K2Al2O3F2 [C2/m, monoclinic] / ML-r2SCAN shifted to the HSE06 gap / birefringence Δn at long wavelengths: 0.0130
YSO3 [Pnma, orthorhombic] / ML-r2SCAN+U shifted to the HSE06 gap / birefringence Δn at long wavelengths: 0.095
Mg4InPSe4 [Cmc21] / ML-r2SCAN+rVV10 shifted to the HSE06 gap / birefringence Δn at long wavelengths: 0.0230
ZnRuSO6 [P4_2nm, tetragonal] / ML-r2SCAN shifted to the HSE06 gap / birefringence Δn at long wavelengths: 0.121
NaAlOCl4 [C2, monoclinic] / ML-r2SCAN+rVV10 shifted to the HSE06 gap / birefringence Δn at long wavelengths: 0.159
SiSn(AsO4)2 [C2/m, monoclinic] / ML-r2SCAN shifted to the HSE06 gap / birefringence Δn at long wavelengths: 0.066
β-CdP2O6 / ML-r2SCAN shifted to the HSE06 gap / birefringence Δn at long wavelengths: 0.0129
RbLi2TlSn3Sb6 [Ibam, orthorhombic] / ML-r2SCAN shifted to the HSE06 gap + SOC / birefringence Δn at long wavelengths: 0.41
CsMgAsO4 [R-3, rhombohedral] / ML-r2SCAN shifted to the HSE06 gap / birefringence Δn at long wavelengths: 0.0072
Sr2CuZn2P3 [P6_3/mmc, hexagonal] / ML-r2SCAN shifted to the HSE06 gap / birefringence Δn at long wavelengths: 0.120
Cs3TlU3Se8 [R-3m] / ML-r2SCAN+rVV10 shifted to the HSE06 gap / birefringence Δn at long wavelengths: 0.44
CsZnBV2O8 [P-1, triclinic] / ML-r2SCAN shifted to the HSE06 gap / birefringence Δn at long wavelengths: 0.049
RbLiPbF6 [P-31c, trigonal] / ML-r2SCAN shifted to the HSE06 gap / birefringence Δn at long wavelengths: 0.0148
Al2Fe4Ni3Ge3O18 [P-1, triclinic] / ML-r2SCAN+U shifted to the HSE06 gap / birefringence Δn at long wavelengths: 0.063
Bi3O4 [P1, triclinic] / ML-r2SCAN shifted to the HSE06 gap / birefringence Δn at long wavelengths: 0.244
Sr(IO3)2 [P21] / ML-r2SCAN shifted to the HSE06 gap / birefringence Δn at long wavelengths: 0.108